Task: estimate the ML-r2SCAN+rVV10 result for tetragonal ordered MgSe0.5S0.5 in P-4m2.
Answer: mean lattice thermal conductivity with one isotope of each element at 300 K by the Boltzmann equation in r2SCAN 22.0 W/(m K)

Q: What does ML-DFT (r2SCAN) give for orthorhombic Nb3Sc4 in Immm?
A: The resistivity at 300 K is 88 μΩ cm.

Q: What does ML-DFT (r2SCAN) give for a neutral vacancy on the O sublattice in trigonal O8SrTiV2 in P-3m1 (O-rich growth conditions)?
A: The formation energy is 4.47 eV.

Q: What does ML-r2SCAN+rVV10 with HSE06 band edges give for the lithium chloride (100)/Ba3As2O8(01-12) interface, fit 2?
A: The valence offset (film less substrate) is 0.13 eV.